Estimates, from a fitted model

# ML-estimated band gap energy [electron volts]; ML-estimated Debye temperature [K]
CeSn0.12Cd2.88P3 0.76, 261
Mg1.94Cd0.06Sn 0.39, 322
antimony(V) fluoride 6.38, 234
LiZr0.02Ti0.98Ag3Te4 1.34, 147
TmIn5Se8 1.23, 192
Hg2GdInSe5 1.51, 162
Cs2SnBr0.74Cl5.26 4.14, 131
TlIn3Se5 1.74, 164
CrBi8Te13Br (Cmc2_1, no. 36) 0.17, 146
Sn0.23Co0.77N2O3F2 2.98, 253
S0.99Te0.01 (P3_121, no. 152) 2.68, 185
Ba0.1Sr0.9In2Se2S2 (Cccm, no. 66) 2.64, 212
Ga4Hg11As4I16 (C2/m, no. 12) 1.98, 115
Na0.25K0.75Ag2PS4 2.91, 224
ordered Cs0.75Na0.25Br 6.70, 146
BaGdNa0.7Cu0.3Se3 2.21, 212